Estimated by a model fitted to DFT

Compound; Space group; System; Method; Remark; Result
diamond-cubic germanium; Fd-3m; complex formed by an interstitial vanadium atom and substitutional C; ML-estimated HSE06; -; association energy (positive means attraction) for Fermi level at the valence band maximum 0.14 eV
monoclinic zirconium(IV) oxide; P21/c; Mg-Li pair (Mg_Zr–Li_Zr); estimated HSE06; -; association energy (positive means attraction) for (Li_Zr-Mg_Zr)⁵⁻ formed from Li_Zr³⁻ + Mg_Zr²⁻ -0.88 eV
bixbyite diindium trioxide; -; O-Be pair (O_In–Be_In); ML-predicted HSE06; shallow levels aren't counted; (3+/2+) thermodynamic transition level above the valence band edge 0.46 eV
zirconium(IV) silicate; I41/amd; C-Al pair (C_Si–Al_Si); estimated HSE06; shallow levels aren't counted; (0/−) thermodynamic transition level above the valence band edge 1.36 eV
SiO2; P3221; Zr migration by the interstitial mechanism, α-quartz, charge +4; surrogate r²SCAN; -; migration barrier 1.08 eV
boron nitride; F-43m; Cr-Hf pair (Cr_i–Hf_B); ML-predicted HSE06; -; association energy (positive means attraction) for (Hf_B-Cr_i)³⁺ formed from Hf_B⁺ + Cr_i²⁺ -0.99 eV
β-gallium sesquioxide; C2/m; Fe-Al pair (Fe_Ga–Al_Ga); ML-estimated HSE06; shallow levels aren't counted; (+/0) thermodynamic transition level above the valence band edge 0.67 eV
zincblende zinc telluride; F-43m; interstitial Sn diffusion, q = +2; estimated r²SCAN; -; migration barrier 1.05 eV